rhombohedral ClFK2 (R-3m)
functional: ML-r2SCAN+rVV10
electron mass parallel to the c-axis: 0.49 m_0

orthorhombic C5H9FTe2 (P212121)
functional: ML-r2SCAN+rVV10
electron mass parallel to the c-axis: 3.5 m_0

hexagonal O7P2Rb4 (P63/mmc)
functional: ML-DFT-r2SCAN
electron mass parallel to the c-axis: 0.52 m_0

CsNaLiAlO3 (P-1)
functional: ML-DFT-r2SCAN
electron mass parallel to the c-axis: 0.46 m_0